Output of a DFT surrogate for possibly hypothetical materials (not simulated directly)

[ML-DFT-r2SCAN] La3Pd gate on a-ZrO2, interfacial oxygen 4.5 nm⁻² (remark: a learned potential made the glass): W_sep (unrelaxed) = 4.26 J/m^2
[ML-DFT-HSE06] Gd2Fe5IrO12 (No. 146): ΔE_f = -2.00 eV per atom
[ML-r²SCAN+rVV10 with HSE06 band edges] 1L-InSe on a Zr(0001) electrode (remark: this method failed a lab check): Schottky barrier to the conduction band = 0.98 eV
[ML-r²SCAN+rVV10] BaSnO3(110) (Pm-3m) covered by LaInO3(001) (Pnma) (remark: this method failed a lab check): work of separation = 3.05 J/m^2